# Values estimated by a neural network (not first-principles results)

When In solute in Pt at 800 K is calculated with ML-r²SCAN, the free energy of segregation to grain boundaries is -0.16 eV.
We ran ML-r²SCAN on Sb solute in W at 550 K and found that its free energy of segregation to grain boundaries is -1.84 eV.